Approximate values from a learned model for materials that may not exist.

When sodium orthoantimonate (010) [No. 13] (from the bulk band edges) is calculated with ML-r²SCAN, the ionization energy is 5.15 eV. We ran ML-r²SCAN+rVV10 on NdPS4 (110) [No. 14] (from the bulk band edges) (remark: 4f levels left out) and found that its ionization energy is 6.56 eV. When BaHgS2 (101) [No. 62] (from the bulk band edges) is calculated with ML-HSE06, the ionization energy is 5.35 eV. When strontium stannate (01-12) [No. 148] (from the bulk band edges) is calculated with ML-HSE06, the ionization energy is 6.24 eV. We ran ML-HSE06 on Ra2GaAlSe5 (21-30) [No. 143] (from the bulk band edges) and found that its ionization energy is 5.35 eV. When PdSe2O5 (110) [No. 15] (from the bulk band edges) is calculated with ML-r²SCAN+rVV10, the ionization energy is 5.32 eV. We ran ML-r²SCAN on Al3V2O7 (100) [No. 36] (from the bulk band edges) and found that its ionization energy is 3.66 eV. We ran ML-r²SCAN on BeNiCr2O5 (110) [No. 55] (from the bulk band edges) and found that its ionization energy is 5.49 eV. We ran ML-r²SCAN on YVO2(SeO3)2 (100) [No. 64] (from the bulk band edges) and found that its ionization energy is 7.45 eV. We ran ML-HSE06 on tin diselenide (111) [No. 14] (from the bulk band edges) and found that its ionization energy is 6.32 eV. When KScTe2 (10-14) [No. 166] (from the bulk band edges) is calculated with ML-r²SCAN+rVV10, the ionization energy is 4.47 eV. When the (010) surface of Sc3PS6 [Pmc21] (from the bulk band edges) is calculated with ML-HSE06, the ionization energy is 6.51 eV. We ran ML-r²SCAN on HZn2GaS4 (101) [No. 121] (from the bulk band edges) and found that its ionization energy is 6.52 eV. We ran ML-r²SCAN on calcium hexafluorotitanate (100) [No. 225] (from the bulk band edges) and found that its ionization energy is 10.07 eV. We ran ML-HSE06 on lanthanum chloride (21-30) [No. 176] (from the bulk band edges) and found that its ionization energy is 8.82 eV. When Pt15OsSe16 (011) [No. 42] (from the bulk band edges) is calculated with ML-HSE06, the ionization energy is 5.78 eV.